According to ML-DFT (r2SCAN), Sr₃Cu₂O₄F₂ in Cm has an electron band mass of 1.58 m_e. At the ML-r2SCAN+rVV10 level, NaGaI4 in Cmcm shows an electron band mass of 0.70 m_e. At the ML-r2SCAN+rVV10 level, C₁₃H₁₃N₃O₄ in Pc shows an electron band mass of 8.1 m_e. According to ML-r2SCAN+rVV10, Ba2HfSeS3 in Immm has an electron band mass of 0.29 m_e.